Surrogate-model predictions for known or invented materials

ML-r2SCAN+rVV10 with HSE06 band edges gives F-43m BAs(110) on I4/m Ba2CaWO6(112) a conduction band offset ΔEc (positive if lower in Ba2CaWO6) of 0.9 eV.
ML-r2SCAN+rVV10 with HSE06 band edges predicts that F-43m GaN(110) on R3m MoS2(0001) has a conduction band offset ΔEc (positive if lower in MoS2) of 0.9 eV.